Calculated results with some random noise added

crystal	symmetry	system	method	remark	result
HfZrO4	Pc	Al in place of one Zr atom next to a Ga atom occupying a Hf site, an ordered alloy	approximate HSE06	some electrons of Al_Zr–Ga_Hf(-4) may be the host's own; the host may rearrange around Al_Zr–Ga_Hf(-4)	energy of the -2/-4 transition above the valence band top 4.94 eV
monoclinic HfO2	-	substitutional Sc on the Hf site next to the Ti-on-Hf substitution	approximate HSE06	-	reaction energy gain for Sc_Hf(-1) + Ti_Hf(-2) → Sc_Hf–Ti_Hf(-3) 0.05 eV
Si3N4	-	Fe_i in charge state +1, β-phase, unpaired electrons: 3	approximate HSE06	-	long-range migration barrier (along [0 0 1]) 0.7 eV
zinc-blende ZnS	-	Ag on Zn's site next to a vacancy of Zn	approximate HSE06	Ag_Zn–v_Zn can rearrange into a lower defect	transition level below conduction band (-2/-3) 1.93 eV
wurtzite GaN	-	substitutional C on the Ga site paired with C at a site normally held by N at nearest-neighbour distance	approximate HSE06	-	charge-conserving binding energy for C_Ga(+1) + C_N(-1) → C_Ga–C_N(0) 1.23 eV
wurtzite AlN	-	Li_Al-Mg_Al pair	approximate HSE06	-	binding energy of the pair in charge state -1 0.1 eV
α-Al2O3	-	Mg_Al substitution next to N on the O site	approximate HSE06	Mg_Al–N_O(-2) is lower with its parts further apart	energy of the -1/-2 transition above the valence band top 4.07 eV
4H-SiC	P63mc	nearest-neighbor pair of the C vacancy and As at a Si site	approximate HSE06	-	binding energy (positive if they attract) (As_Si(+1) + v_C(-2) → As_Si–v_C(-1)) 2.77 eV